compound	space group	method	states at Fermi level with spin-orbit coupling [per eV per atom]
Hf₂SeNi₉	P4/mmm	ML-r2SCAN	0.404
Ga₂Cu₃AgGe₂Te₈	I4̄	ML-r²SCAN+rVV10	0.091